Calculated results with some random noise added

monoclinic HfO2 (P21/c), Mg on the Hf sublattice immediately neighbouring an extra Li atom between lattice sites by approximate HSE06 (remark: at or just beyond a band edge in HSE06) -> ε(-1/-2) referenced to the valence band edge 5.59 eV